Within ML-hybrid DFT (HSE06), LiRhGeS3 (Cmcm) is found to have a predicted band gap of 0.80 eV. Within ML-r²SCAN+U and HSE06, Sr3Ti2MoO9 (C2/m) is found to have a static permittivity of 62.0. Within ML-r²SCAN+rVV10, orthorhombic Si2N2O (110) on a cubic CaTe (100) substrate (remark: this method failed a lab check) is found to have a work of separation of 1.01 J/m². Within ML-r²SCAN+U, Co3Si2O5Cl4 (P31m) is found to have a predicted band gap of 3.19 eV. the Fe3Si/Si (100) interface, with interfacial Pd was studied in ML-DFT (r2SCAN), where its interface energy equals 1.77 J/m². Within ML-HSE06 with spin–orbit coupling, the GaAs/Ga0.875Al0.125Sb interface on GaAs(001) (remark: this method failed a lab check) is found to have a hole barrier from the first layer into the second of -1.08 eV. Cu migration by the interstitial mechanism in Cu2GeS3 (Imm2) (path: the easiest) was studied in ML-r²SCAN on a learned potential's paths, where its migration barrier equals 0.13 eV. Within ML-hybrid DFT (HSE06), the (001) facet of FrAs4O6Cl (P-1) (from the bulk band edges) is found to have an ionization potential of 6.41 eV.